About these data: all values are estimated by a machine-learned model of the named method and are neither calculated nor measured. Some random noise has been added.

This section concerns an extra Pd atom between lattice sites bound to the Ga3V cluster in diamond-cubic Ge (Fd-3m), whose sequential binding energy (energy with which the preformed neutral cluster holds one further neutral interstitial) in ML-HSE06 is about 3.2 eV.
Result for Nb in an interstitial position next to Mo in an interstitial position in germanium (Ge), ML-HSE06 level, pairing energy (neutral pair from neutral constituents, positive if bound): 1.9 eV.
System: the Pt(111)/B-terminated TiB2(0001) stack with an amount of P equivalent to 0.56 ML between the layers (remark: not checked against measurements); functional: ML-r2SCAN; relaxed work of separation (cost per unit area of detaching the film, with the impurity on the more favourable face): 1.3 J/m2.
The ML-r2SCAN data give the segregation energy for the Bi-on-Ge substitution at the junction of ScPd3 and Ge(111) (remark: an idealized interface) as about -1.4 eV.
If you need the binding energy (positive if they attract) (between neutral defects) for an In_{Ge}-Ruᵢ pair in zinc-blende SiGe (ordered alloy), ML-HSE06 gives 1.11 eV.
The value we adopt for the ML-r2SCAN dopant segregation energy (positive if the dopant prefers the semiconductor interior to every interface site) of the S_i defect at the Sc3Si5/Si(001) interface (remark: an idealized interface) is about -1.8 eV.
This section concerns a beryllium–zinc defect pair (Be_B–Zn_i) in c-BN, whose binding energy (positive if they attract) (between neutral defects) in ML-HSE06 is 7.05 eV.
The ML-HSE06 prediction for the association energy (energy cost of separating the pair) for neutral pair from neutral constituents of the vacancy-Y pair (V_Ga–Y_Zn) in ZnGaInO4 (P2/m, No. 10, atomically ordered alloy) is 3.02 eV.
Our ML-HSE06 estimate of the binding energy (positive if they attract) (between neutral defects) for Cr on Cd's site next to Mo on Cd's site in zinc-blende CdTe (F-43m) is about 0.4 eV.
The ML-r2SCAN+rVV10 prediction for the separation energy per unit area (after relaxation, impurity kept on the side that minimizes the energy) of Ru(0001) on CdF2(111) with Al at an areal density of 8.0 nm^-2 trapped beneath the film (remark: this method failed a lab check: a work of adhesion's change between two substrates) is 1.9 J/m2.
The short answer is that the ML-r2SCAN segregation energy (dopant energy at the best interface site minus that inside the semiconductor) for an extra Al atom between lattice sites at an interface site in the Li (bcc)/Ge(111) stack (remark: an idealized interface) is -2.59 eV.
For a pair made of arsenic replacing oxygen and interstitial nitrogen (As_O–N_i) in cuprite red copper oxide, the binding energy of the complex for neutral pair from neutral constituents (positive = bound) expected from ML-HSE06 is 1.7 eV.
For a film of Ni(111) on β-silicon nitride-type Si3N4(0001) with O impurities at 1.2e15 cm⁻² at the interface (remark: not checked against measurements), we find the ML-r2SCAN work of separation after relaxation to be 1.3 J/m2.
The ML-HSE06 result for the association energy for neutral pair from neutral constituents (energy released on pairing) of the complex formed by a boron-on-silicon substitution and interstitial aluminum (B_Si–Al_i) in zinc-blende Si0.5Ge0.5 (modeled as an ordered alloy) is 1.6 eV.
Density functional theory with ML-r2SCAN puts the interfacial work of separation for an interface holding 1/3 ML of C between NiAl(110) and MoC(10-10) (remark: not checked against measurements) at 1.6 J/m2.
Turning to a defect pair of a N interstitial defect and an Au interstitial defect in zinc blende boron arsenide, the ML-HSE06 binding energy (positive if they attract) (between neutral defects) amounts to 1.47 eV.
[ML-HSE06] The binding energy (positive if they attract) (between neutral defects) for substitutional H neighboring a vanadium interstitial defect in Ge is 2.5 eV.
Estimated pair binding energy for neutral defects (isolated defects minus complex) for the Sb–Zr complex (Sb<sub>N</sub>–Zr<sub>i</sub>) in h-boron nitride (ML-HSE06): 0.6 eV.
